Within ML-r²SCAN, tetragonal Sc4Ir3In (I4/mmm) is found to have a lowest plasmon frequency of 13 eV.